Values estimated by a neural network for materials that may not exist (not first-principles results)

With ML-DFT (r2SCAN), we obtain for HfMoMg (I4/mmm) a cohesive energy of 4.57 eV atom⁻¹.

Calculations on Ba3MoO5 (C2/c) with ML-DFT (r2SCAN) yield a cohesive energy of 5.56 eV atom⁻¹.